InP0.9375Sb0.0625/ZnS on GaAs(001) by ML-HSE06 with spin–orbit coupling (remark: this method failed a lab check) -> barrier height for holes going from InP0.9375Sb0.0625 to ZnS 1.26 eV
rhombohedral O1 P1 Y1 Zn1 (R-3m, no. 166), La replacing Zn (LaZn), at the defect's most favorable μ limit by ML-r2SCAN with HSE06 band edges (remark: further charges may be stable) -> formation energy ΔE_f with the Fermi level at the center of the bandgap 2.80 eV
MgHf(SO4)3 (R3c) by ML-r²SCAN -> high-frequency relative permittivity 2.44
hexagonal Hf1 Se1 (11-22) surface (P-6m2, no. 187) by an ML model of the study of adsorption in HSE06+D4 (starting from r2SCAN's structures) -> HSE06+D4 adsorption energy of oxygen -3.19 eV